At the ML-r2SCAN+rVV10 level, a Ca3ZrS5(1 0 1) slab (space group I4/mcm, tetragonal) (from the bulk band edges) shows an ionisation energy of 5.38 eV.